Estimates for ideal, clean interfaces

Formula & Theory & Interface separation energy [J m⁻²] \\
\hline
NaCl(100) [Fm$\bar{3}$m]/ZnCl$_{2}$(010) [Pna2$_{1}$] stack & estimated r2SCAN+rVV10 & 0.3 \\
GdTaO$_{4}$(001) [P2/c]/FeS$_{2}$(100) [Pa$\bar{3}$] stack & estimated r2SCAN+rVV10 & 1.65 \\
LaCu$_{2}$(0001) [P6/mmm]/Li(110) [Im$\bar{3}$m] stack & estimated r2SCAN+rVV10 & 1.81 \\
C(110) [Fd$\bar{3}$m]/LiZnN(110) [F$\bar{4}$3m] stack & estimated r2SCAN+rVV10 & 3.21 \\